Machine-learning estimates for materials that may not exist

Task: estimate the ML-r2SCAN+rVV10 result for a (211) slab of CuCoTe2 (Imm2, No. 44).
Answer: vacuum work function 5.02 eV

Q: What does ML-r2SCAN give for a film of MgW on ZrO2 (remark: a learned potential made the glass; this method failed a lab check)?
A: The effective work function is 3.54 eV.

Task: estimate the ML model of a learned potential result for melt-quenched amorphous Si0.8Mg0.2O1.8.
Answer: mass density 2.30 g/cm3

Q: What does ML-PBEsol give for a (201) slab of Sc2Cu (Pnma, No. 62)?
A: The vacuum work function is 3.38 eV.

Task: estimate the ML-HSE06 result for SrAgPoF (P4/nmm).
Answer: predicted electronic band gap 1.39 eV

Q: What does ML-r2SCAN+rVV10 give for Fm-3m Li2Se(111) on P-3m1 CaMg2N2(0001) (remark: this method failed a lab check)?
A: The work of separation W_sep is 0.60 J/m2.

Q: What does ML-r2SCAN give for Nb3Ga on a GaSb(110) substrate?
A: The interface energy E_int is 0.72 J/m2.

Q: What does ML-r2SCAN give for a single Bi ↔ Pt site swap in Pt2SnBi3 (Pm, No. 6) (charge: 0)?
A: The site-exchange energy for two neighboring atoms is 2.22 eV.

Q: What does ML-r2SCAN give for Tl2InTaS5 (P2, No. 3)?
A: The modulus of rigidity (G) is 13.7 GPa.

Q: What does ML-r2SCAN give for Ti3Pd5 on an InAs(001) substrate?
A: The interface energy E_int is 0.33 J/m2.

Task: estimate the ML-DD-RSH-CAM result for a vacant Te site in AgBeBTe3 (Cm, No. 8) (remark: further charges may be stable).
Answer: trap level Et − Ev (-/0) 0.93 eV

Q: What does ML-HSEsol give for Ag8BiMg16Ga7Se32 (I-42m, No. 121)?
A: The predicted electronic band gap is 1.96 eV.

Q: What does ML-r2SCAN give for BaSrMo2O6 (I4/mmm, No. 139)?
A: The formation energy is -2.62 eV per atom.

Q: What does ML-r2SCAN+rVV10 give for Sb8Te3 (R-3m)?
A: The modulus of rigidity (G) is 23.8 GPa.

Q: What does ML-r2SCAN give for CuAsSe (Pnma, No. 62)?
A: The incompressibility is 68 GPa.

Task: estimate the ML-r2SCAN result for a (001) slab of Sc3Pd2Al (P4/mmm, No. 123).
Answer: vacuum work function 4.02 eV

Q: What does ML-DD-RSH-CAM give for a vacant P site in BeTiAsP (Cc, No. 9) (remark: further charges may be stable)?
A: The trap level Et − Ev (-/0) is 0.94 eV.

Task: estimate the ML-r2SCAN+rVV10 result for Cs9Np3BeHCl19 (P-1) (at 300 K).
Answer: isotope-pure lattice thermal conductivity (LTC) 0.40 W m-1 K-1

Task: estimate the ML-r2SCAN result for Sr13Au2 (P-1, No. 2).
Answer: formation energy -0.21 eV per atom

Task: estimate the ML-r2SCAN+U result for Cs2LiPuCl6 (P21/c).
Answer: formation energy -2.38 eV per atom

Q: What does ML-r2SCAN+rVV10 give for the LiAlO2(100)–Na(110) interface (remark: this method failed a lab check)?
A: The work of separation W_sep is 0.25 J/m2.

Q: What does ML-r2SCAN give for a neutral vacant Ge site in Cd2GeO4 (Pnma, No. 62) (Ge-rich)?
A: The E_f is 9.45 eV.

Q: What does ML-r2SCAN give for Li2SrSiSe4 (C2/m)?
A: The formation energy is -1.36 eV per atom.

Q: What does ML-r2SCAN give for the (110) surface of BaCa4O5 (I4/m)?
A: The surface energy per unit area is 0.63 J/m2.